crystal, symmetry, functional, direct absorption edge (α = 10 μm⁻¹) [eV]
trigonal TiAs2Cs6Se2, No. 164, ML-r2SCAN+rVV10 shifted to the HSE06 gap, 2.18
triclinic Ag9Si2O8(NO3), No. 1, ML-r2SCAN shifted to the HSE06 gap, 3.11